# Estimates from a network trained on simulations for possibly hypothetical materials

When a-As24Sb12Te64 is calculated with ML-r²SCAN+rVV10 (remark: a learned potential made the glass), the Young's modulus is 20 GPa.